Rough figures, taken from calculations and perturbed at random.

Checked the approximate HSE06 E(Si site, 2nd atomic layer of Si) − E(main interface site) for C substituting for Ge or Si at the Si/Si<sub>0.75</sub>Ge<sub>0.25</sub>(001) interface (1.66 x 10^14 cm^-2) (remark: the alloy is an ordered stand-in) and got about -0.02 eV.
The value we adopt for the approximate r2SCAN energy at the Al site in the second atomic layer of AlN relative to the main interface site of Cd substituting for Al or Ga at the AlN/GaN(0001) interface (2.85 x 10^14 cm^-2) is 0.03 eV.
Approximate HSE06 | N in place of Ge or Si at the interface of Ge on Si(001) (1.69×10¹⁴ per cm²) (remark: another sort of site lies lower) | E(Si site, 2nd atomic layer of Si) − E(main interface site) | about -0.04 eV
The approximate HSE06 number for the energy at the Ga site in bulk GaAs relative to the main interface site of Sc in place of Ga or In at the interface of In0.5Ga0.5P on GaAs(001) (1.56×10¹⁴ per cm²) is about 0.38 eV.
Based on approximate r2SCAN, the E(Si site, 2nd atomic layer of Si) − E(main interface site) for the Ge/Si(110) heterojunction with In on an interfacial Ge or Si site (1.59 x 10^14 cm^-2) is estimated at 0.35 eV.
